Neural-network predictions for known or invented materials (not calculations).

ML-r²SCAN+rVV10 with HSE06 band edges gives Pt(111)/CaF$_{2}$(110) (fluorite type) an n-type Schottky barrier height of 5.62 eV.